Surrogate-model predictions

[surrogate r2SCAN+rVV10] hexagonal Ru(0001)/hexagonal Ta4AlC3(0001) junction: W_sep = 5.8 J m-2
[surrogate r2SCAN+rVV10] cubic LuPd(100)/tetragonal FePt(001) junction: W_sep = 3.7 J m-2
[surrogate r2SCAN+rVV10] Fm-3m ThN(111) on C2/m TaSb2(10-1): W_sep = 2.2 J m-2
[surrogate r2SCAN+rVV10] cubic ZnGa2O4(100)/cubic GaAs(110) junction: W_sep = 1.8 J m-2
[surrogate r2SCAN+rVV10] tetragonal Ni3P(100)/trigonal B2O3(01-11) junction (remark: this method failed a lab check: work of separation): W_sep = 0.6 J m-2
[surrogate r2SCAN+rVV10] P-62m CaAgP(10-10) on C2/m CuNbO3(110): W_sep = 1.4 J m-2
[surrogate r2SCAN+rVV10] trigonal SrZn2P2(10-11)/orthorhombic LiC(112) junction: W_sep = 0.8 J m-2
[surrogate r2SCAN+rVV10] TiAl(101)/ScN(001) (rock salt structure) (remark: this method failed its lab check): W_sep = 1.4 J m-2
[surrogate r2SCAN+rVV10] L21 Co2FeAl(100)/L12 ThRh3(100) junction: W_sep = 6 J m-2